Calculated results with some random noise added

| compound | symmetry | system | theory | remark | result |
|---|---|---|---|---|---|
| β-Ga2O3 | - | In_Ga-N_O complex | approximate HSE06 | - | reaction energy gain for In_Ga(0) + N_O(+1) → In_Ga–N_O(+1) -0.22 eV |
| InGaZnO4 | P2/m | Li_Zn-V_In complex, an ordered alloy | approximate HSE06 | Li_Zn–v_In(-4) may not be converged; Li_Zn–v_In can rearrange into a lower defect | complex binding energy, Li_Zn(-1) + v_In(-3) → Li_Zn–v_In(-4) -1.17 eV |
| C | Fd-3m | nearest-neighbour configuration of Sn substituting for C and Be at a site normally held by C | approximate HSE06 | - | energy gain upon Be_C(+1) + Sn_C(0) → Be_C–Sn_C(+1) 6.49 eV |
| monoclinic HfO2 | P21/c | S on O's site next to Sr on Hf's site | approximate HSE06 | S_O–Sr_Hf(+4) may not be converged; the host may rearrange around Sr_Hf(0) | reaction energy gain for S_O(+4) + Sr_Hf(0) → S_O–Sr_Hf(+4) 3.48 eV |